Rough figures, taken from calculations and perturbed at random.

The approximate r²SCAN+rVV10 separation work for MoO2 (100) [P4_2/mnm]/ZrN (100) [Fm-3m] is 2.7 J m⁻².
Approximate hybrid DFT (HSE06) association energy (energy released on pairing) for neutral pair from neutral constituents for C on O's site next to Mg on Al's site in α-Al2O3 (R-3c): about 3.0 eV.
Density functional theory with approximate DFT (r2SCAN) puts the association energy (energy released on pairing) for Zr_Y′ + H_i′ ⇌ (Zr_Y–H_i)′′ for a Zr atom occupying an Y lattice site next to H in an interstitial position (Zr_Y–H_i) in cubic yttrium sesquioxide at about -0.54 eV.
If approximate r²SCAN+rVV10 with HSE06 band edges is used for GaSe/antimonene bilayer (remark: this method failed a lab check: barrier for holes), the resulting VBO (antimonene − GaSe) is about 1.3 eV.
Question: For a Hf atom occupying an In lattice site next to an In vacancy defect (HfIn–VIn) in monoclinic indium gallium zinc oxide (P2/m, no. 10, an ordered alloy) (remark: Hf_In–v_In can rearrange into a lower defect), what is the association energy (energy released on pairing) for Hf_In• + Vac_In′′ ⇌ (Hf_In–Vac_In)′ in approximate PBE0? Answer: 1.0 eV.
Here the migration energy (Em) for three-dimensional transport for P diffusing interstitially in diamond-cubic germanium (Fd-3m, no. 227, q = +1) is given by approximate hybrid DFT (HSE06) as about 0.24 eV.
For reference, the approximate HSE06 + SOC ΦBn shift for the Sn-doped a-Ti0.50Si0.50/Si contact (sample 4, dopant on Si site 2 in the film, coordination 5 Ti + 2 Si) is about 0.06 eV.
For reference, the approximate DFT (r2SCAN) interfacial segregation energy relative to bulk Si0.5Ge0.5 for substitutional Ga on Ge or Si sites at the Si0.5Ge0.5/Si(111) interface (1.95×10¹⁴ per cm²) (remark: the alloy is an ordered stand-in) is about 0.0 eV.
For Si in place of Al or Ga at the interface of AlAs on GaAs(001) (1.56×10¹⁴ per cm²), we find the approximate hybrid DFT (HSE06) interfacial segregation energy relative to bulk AlAs to be -0.04 eV.
If you need the solute energy difference (germanium interior minus silicon interior) for the O interstitial at the interface between Ge and the Si(110) substrate (1.59×10¹⁴ per cm²), approximate hybrid DFT (HSE06) gives 1.59 eV.
Within the approximate DFT (r2SCAN) approximation, the impurity-vacancy binding energy (positive for attraction) for Mn migration by the vacancy mechanism in Rh (Fm-3m, fcc, on Rh's site, paired with a vacancy of Rh) takes the value 0.0 eV.
Next is the Al0.25Ga0.75N/GaN(0001) heterojunction with an interfacial S_N defect (2.85×10¹⁴ per cm²), where approximate hybrid DFT (HSE06) puts the interfacial segregation energy relative to bulk GaN at about 0.0 eV.
For Ga on Si's site next to interstitial O in zinc-blende SiGe (F-43m, an ordered alloy), the approximate hybrid DFT (HSE06) association energy (energy released on pairing) for neutral pair from neutral constituents is about -0.2 eV.
If approximate r²SCAN+rVV10 is used for monolayer PbI2 on CoSi2(111), the resulting unrelaxed separation energy per unit area is about 0.5 J m⁻².
The energy change on segregation from the bulk for Sn substituting for Si in plane 3 (site 1, 4 Si neighbors) at the a-Mo0.33Si0.67/Si interface, sample 3, according to approximate r²SCAN (VASP, relaxed), is about 0.21 eV.
For a system consisting of Ba solute in Cu at 650 K, the approximate DFT (r2SCAN) solute segregation energy at the strongest trapping site is -3.0 eV.
